Predictions of a model fitted to DFT

[ML-r²SCAN] monoclinic SnMg3O4 (Cm, No. 8): ΔE_f = -2.44 eV per atom
[ML-r²SCAN] NaHf4N5 (R-3m): ΔE_f = -1.74 eV per atom
[ML-r²SCAN] cubic TlSc10S11 (Im-3m, No. 229): ΔE_f = -2.03 eV per atom
[ML-r²SCAN] monoclinic Ir3Fe7 (C2/m, No. 12): ΔE_f = -0.14 eV per atom